* ZrO$_{2}$ [P2$_{1}$/c, No. 14], point defect $\mathrm{N_{O}}$: ML-r2SCAN with HSE06 band edges (remark: further charges may be stable) (0/+) charge transition level below the CBM 3.49 eV
* Zr$_{24}$FeNi$_{15}$Ge$_{21}$ [Imm2, No. 44]: ML-r2SCAN cohesive energy per atom 5.63 eV per atom
* Pd$_{6}$IrNb$_{2}$ [P$\bar{6}$2m, No. 189]: ML-r2SCAN ε″ (interband, 1 eV) 38.2
* CaCuScSe$_{3}$ [P2$_{1}$/m, No. 11]: ML-r2SCAN+rVV10 spacing of the two lowest CBs 0.39 eV
* β-BaB$_{2}$O$_{4}$ (11$\bar{2}$0) covered by wurtzite-stannite Cu$_{2}$ZnSiS$_{4}$ (010): ML-r2SCAN+rVV10 with HSE06 band edges conduction band offset ΔE$_{c}$ (positive if lower in BaB$_{2}$O$_{4}$) -1.65 eV
* Ca$_{5}$Al$_{6}$V$_{4}$O$_{24}$ [I4$_{1}$22, No. 98]: ML-r2SCAN lattice vibrational free energy at 50 K 79.1 meV atom⁻¹
* PbI$_{4}$ [P$\bar{4}$3m, No. 215]: ML-HSE06 estimated minimum direct band gap with spin-orbit coupling 1.01 eV
* IrV$_{10}$O$_{27}$ [P1, No. 1]: ML-HSE06 average volume per atom 13.7 Å³ per atom
* Ni$_{4}$AgZr$_{3}$ [P4/mmm, No. 123]: ML-r2SCAN ε″ (interband, 1.5 eV) 18.4
* LaThAs$_{2}$I [P2$_{1}$/m, No. 11]: ML-r2SCAN+rVV10 cohesive energy per atom 5.20 eV per atom
* K3Sr2PuSe6 [C2/m]: ML-r2SCAN+rVV10 J$_{s}$ 0.034 T
* Al$_{2}$Cu$_{3}$SiNi$_{6}$ [C2/m, No. 12]: ML-r2SCAN+rVV10 E 193 GPa
* NaCaC$_{3}$O$_{3}$N$_{3}$ [C2/c, No. 15]: ML-r2SCAN minimum lattice thermal conductivity 1.39 W/mK
* Ba$_{6}$La$_{4}$ScAl$_{2}$Cu$_{19}$ [P3m1, No. 156]: ML-r2SCAN opaque-surface solar absorptance α$_{sol}$ 38.1 %
* Ge (110)/MoAl$_{5}$ interface: ML-r2SCAN with HSE06 band edges (remark: this method failed a lab check) p-type Schottky barrier 0.10 eV
* BaCaMgSbAs [Cmc2$_{1}$, No. 36]: ML-r2SCAN+rVV10 and r2SCAN polaron-renormalized hole effective mass 0.50 m_e